zinc sulfide (F-43m), Cl substituting for S, growth conditions most conducive to defect formation / ML-r²SCAN with HSE06 band edges (remark: further charges may be stable) / formation energy with Fermi level in mid gap 0.19 eV
FrPdH2 (Cmcm), (131)-oriented surface / ML-RPBE / adsorption energy of H by RPBE 0.14 eV
YGd2CoO5 (Immm), (010)-oriented surface / ML-r²SCAN+U / ionization energy 4.44 eV
orthorhombic SrZnO2(001) grown on tetragonal HgCdTe2(001) [zincblende (100)] / ML-r²SCAN+rVV10 (remark: this method failed a lab check) / work of separation 0.56 J/m²